Surrogate-model predictions

{"compound": "Pm-3m LaPb3(100) on Pm-3m Sc3InN(110)", "method": "ML-r2SCAN+rVV10", "work of separation (WoS) [J/m^2]": 1.62}
{"compound": "Au(111)/K2SiF6(110)", "method": "ML-r2SCAN+rVV10", "remark": "this method failed a lab check: work of separation", "work of separation (WoS) [J/m^2]": 0.31}